Estimates, from a fitted model

compound | ML-estimated E_g [electron volts]
Sr0.25Ca0.75O: 6.22
SiAl1.5Cr0.5O5 (P-1): 4.38
Al2 S1 Te2 (Cc): 2.55
N1.97O0.03: 7.03
In7Cu2Te10 (indium copper telluride): 0.85
KAlCr2Te8: 0.39
CuI0.0097CNSCl0.0003: 3.84
CsBaGa5O9 (cesium barium gallium oxide): 4.37
Cr1 I9 Se1 Sn4: 1.29
Pb0.9Ba0.1TiO3 (lead barium titanium oxide) (P4mm): 3.60
Cs2ZnSiO4 (Pmn21): 5.43
Cs0.76Rb0.24SnI3: 1.35
C6 Cl4 I1 N1: 2.79
Bi1.27Sb0.73Te2S: 0.30
O2 Sc2 Se3 Sn2: 0.92
NiAl2S4 (nickel aluminum sulfide): 1.55
Ge1 Li2 Mg2 Se6: 2.48
CsCeSnS4 (cesium cerium tin sulfide): 2.36
As1 O4 V1 (Cmcm): 1.91
K0.25Rb1.75O (potassium rubidium oxide): 2.46
Na3NdPd3O6 (sodium neodymium palladium oxide): 1.40
CuInGeTe4: 0.75
Mg1 O1 P1 Sm1 (P4/nmm): 2.23
CsH6C2PO3Te: 3.25
Ni0.99Cu0.01O (nickel copper oxide): 3.72
Ba2YAlTe5 (barium yttrium aluminum telluride): 1.46
Rb0.04Zn0.96O (rubidium zinc oxide): 3.15
Sc3V0.25W0.75O6 (scandium vanadium tungsten oxide): 2.10
C2 Ir1 N2 S2: 2.62
In0.08Ga0.92P (indium gallium phosphide): 2.24
B3.7Ga0.3C: 1.82
As2 B2 Ba6 Se15 Sn1: 1.70